Surrogate-model predictions

{"formula": "zinc-blende GaAs", "case": "P on the Ga site neighboring Sr on the Ga site", "xc": "ML-HSE06", "E_bind ((P_Ga–Sr_Ga)^{•} from P_Ga^{••} + Sr_Ga′, > 0 is attractive) [eV]": 0.92}
{"formula": "diamond-cubic Ge", "sg": "Fd-3m", "case": "substitutional Pd dopant neighboring vanadium in an interstitial position", "xc": "ML-HSE06", "E_bind (Fermi level in the middle of the gap, > 0 is attractive) [eV]": 1.3}
{"formula": "HfO2", "sg": "Pca21", "case": "N on the O site neighboring Mn in an interstitial position", "xc": "estimated HSE06", "E_bind ((N_O–Mn_i)^{•••••••} from N_O^{•••} + Mn_i^{••••}, > 0 is attractive) [eV]": -1.33}
{"formula": "zinc-blende SiGe", "case": "Ag on the Ge site neighboring Li in an interstitial position, an ordered alloy", "xc": "estimated HSE06", "E_bind ((Ag_Ge–Li_i)^{•} from Ag_Ge^{×} + Li_i^{•}, > 0 is attractive) [eV]": 0.38}